Approximate values: calculated results with some random noise added.

With exchange and correlation described by approximate HSE06 hybrid DFT, the interface segregation energy with respect to a bulk-like site in In0.5Ga0.5As for Cl_i at the In0.5Al0.5As/In0.5Ga0.5As(001) heterointerface (1.44×10¹⁴ per cm²) is about -0.20 eV.
Within the approximate HSE06 hybrid DFT approximation, the ΔE (substituting for In in bulk InP, relative to the main interface site) for interfacial Mg occupying Al or In lattice sites in the In0.5Al0.5As/InP(001) heterostructure (1.43×10¹⁴ per cm²) takes the value 0.1 eV.
Approximate r2SCAN+rVV10 with HSE06 band edges conduction band discontinuity ΔEc (positive if higher in the film) for a BaAl2O4(0001)/InSe(0001) [P-6m2] heterostructure: 3.47 eV.
Turning to a Mg2SiO4(101)/YCuO2(11-20) heterostructure, the approximate r2SCAN+rVV10 with HSE06 band edges valence band discontinuity ΔEv (positive if higher in the film) amounts to -1.6 eV.
The table lists the approximate r2SCAN meta-GGA energy required to form a vacancy for diffusion of copper-site chromium via copper vacancies in copper as 0.8 eV.
With exchange and correlation described by approximate r2SCAN+rVV10 with HSE06 band edges, the valence band discontinuity ΔEv (positive if higher in the bottom layer) for a bilayer with BN on top of MoTeSe (remark: this method failed a lab check: barrier for holes) is 0.87 eV.
For Ti migration by the vacancy mechanism in BeO (P63mc, wurtzite, on Be's site, paired with a vacancy of Be, charge 0), the highest transition state energy for dopant hopping expected from approximate HSE06 hybrid DFT is about 0.72 eV.
For the metastable Ec − ε(+/0) of O vacancy in α-quartz GeO2 (P3121), approximate HSE06 hybrid DFT yields 3.46 eV.
